# Neural-network predictions (not first-principles results)

Compound  Method  Energy per unit interface area [J m⁻²]
ScCu2Ga contact to ZnS (001)  ML-r²SCAN  -0.62
WIr3 on CdTe(110)  ML-r²SCAN  1.69
Cr contact to CdTe (001)  ML-r²SCAN  1.79
Fe3Pt on Si(110), with segregated Pt  ML-r²SCAN  0.65
V3Pt contact to N-terminated diamond (111)  ML-r²SCAN  4.28
MgGa2 contact to SiGe (100)  ML-r²SCAN  0.66
RhBi contact to β-Ga2O3 (010)  ML-r²SCAN  1.60
NbGe2 on GaP(001)  ML-r²SCAN  1.16
Hf3Ge2 on ZnO(000-1)  ML-r²SCAN  -3.37
Hf2Ga on N-terminated diamond(001)  ML-r²SCAN  1.31
Pt2Te3 contact to Si (110)  ML-r²SCAN  0.11
MoAl5 on Si(001), with segregated P  ML-r²SCAN  1.03
PdSn4 contact to AlGaSb2 (110)  ML-r²SCAN  0.45
Ti4P3 contact to ZnO (0001)  ML-r²SCAN  -2.03
MoNi4 contact to N-terminated diamond (100)  ML-r²SCAN  3.39
ZrN contact to Si (111), with interfacial H  ML-r²SCAN  1.37